Q: What does ML-r2SCAN+U give for Cu2 Fe3 Mg1 O24 P6 Sb1 in P1?
A: The ΔE to next CB (same spin) is 0.60 eV.

Task: estimate the ML-r2SCAN meta-GGA result for F10 Mn1 Pb1 Tl3 in I4̄.
Answer: ΔE to next CB (same spin) 2.67 eV

Task: estimate the ML-r2SCAN+rVV10 result for Cl2 H8 Ir2 N4 Ni1 S2 in Cc.
Answer: ΔE to next CB (same spin) 0.04 eV

Task: estimate the ML-r2SCAN+U result for LiMnP2O7 in P21.
Answer: ΔE to next CB (same spin) 0.10 eV

Q: What does ML-r2SCAN meta-GGA give for Ca3 Cd1 O9 Ru2 in P3̄m1?
A: The ΔE to next CB (same spin) is 0.02 eV.

Task: estimate the ML-r2SCAN meta-GGA result for Ca3Ce2HfN6 in C2/m.
Answer: ΔE to next CB (same spin) 0.00 eV

Q: What does ML-r2SCAN+U give for Sr2OsMoO6 in P21/c?
A: The ΔE to next CB (same spin) is 0.05 eV.

Task: estimate the ML-r2SCAN+U result for Mn3WN6 in R-3.
Answer: ΔE to next CB (same spin) 0.11 eV

Task: estimate the ML-r2SCAN meta-GGA result for Ba1 Ca1 Cu1 Ga2 H12 O12 in P1̄.
Answer: ΔE to next CB (same spin) 1.88 eV

Task: estimate the ML-r2SCAN+rVV10 result for Gd(OH)2Cl in P21/m.
Answer: ΔE to next CB (same spin) 0.03 eV

Task: estimate the ML-r2SCAN+U result for SrCoCr4O8 in F-43m.
Answer: ΔE to next CB (same spin) 0.03 eV

Q: What does ML-r2SCAN meta-GGA give for Hg1 Li1 O8 Pu2 in Cmmm?
A: The ΔE to next CB (same spin) is 0.17 eV.

Q: What does ML-r2SCAN+U give for F6 Mg1 Mn1 in R3̄?
A: The ΔE to next CB (same spin) is 0.05 eV.

Task: estimate the ML-r2SCAN+U result for Mn3CrAs6Te2O24 in P1.
Answer: ΔE to next CB (same spin) 0.26 eV

Q: What does ML-r2SCAN+rVV10 give for Cl6 Li1 Pu1 in C2/m?
A: The ΔE to next CB (same spin) is 0.06 eV.

Q: What does ML-r2SCAN+U give for Sr2MnTeO6 in R3?
A: The ΔE to next CB (same spin) is 1.71 eV.

Task: estimate the ML-r2SCAN+rVV10 result for Cu2 Pa1 Rb2 Se4 in C2/m.
Answer: ΔE to next CB (same spin) 0.10 eV

Q: What does ML-r2SCAN meta-GGA give for Na3RuO3 in Cmcm?
A: The ΔE to next CB (same spin) is 0.01 eV.

Task: estimate the ML-r2SCAN+U result for Co1 O8 V2 Zn2 in Cmce.
Answer: ΔE to next CB (same spin) 0.01 eV

Task: estimate the ML-r2SCAN+U+rVV10 result for K2VCl3F in Immm.
Answer: ΔE to next CB (same spin) 0.24 eV

Q: What does ML-r2SCAN meta-GGA give for Eu3Hf2Ti3SnO15 in P21?
A: The ΔE to next CB (same spin) is 0.02 eV.

Task: estimate the ML-r2SCAN+U result for F6 K2 Mo1 Tl1 in Fm3̄m.
Answer: ΔE to next CB (same spin) 0.49 eV

Q: What does ML-r2SCAN+U give for Cr1 Mg2 Nb2 O8 in P1̄?
A: The ΔE to next CB (same spin) is 0.09 eV.

Task: estimate the ML-r2SCAN+U result for As6 Cr2 Fe1 O24 V3 in P1.
Answer: ΔE to next CB (same spin) 0.04 eV

Task: estimate the ML-r2SCAN+U result for Mn1 O6 Se1 Ti1 in P1̄.
Answer: ΔE to next CB (same spin) 0.20 eV

Q: What does ML-r2SCAN+U give for Fe5 O12 Y4 in C2/c?
A: The ΔE to next CB (same spin) is 0.03 eV.

Task: estimate the ML-r2SCAN+U result for As2 O8 Sr1 V1 in C2/m.
Answer: ΔE to next CB (same spin) 0.13 eV

Task: estimate the ML-r2SCAN+U result for InVO3 in Pnma.
Answer: ΔE to next CB (same spin) 0.15 eV

Task: estimate the ML-r2SCAN+rVV10 result for Cl6 Cu1 Pu1 in C2/m.
Answer: ΔE to next CB (same spin) 0.15 eV

Q: What does ML-r2SCAN meta-GGA give for K1 O6 Pu1 Si2 in C2/c?
A: The ΔE to next CB (same spin) is 0.01 eV.

Q: What does ML-r2SCAN meta-GGA give for Ba1 Cu2 S3 Sr1 in R3m?
A: The ΔE to next CB (same spin) is 0.25 eV.

Q: What does ML-r2SCAN+U+rVV10 give for CdMn2SnF8 in P2/m?
A: The ΔE to next CB (same spin) is 0.95 eV.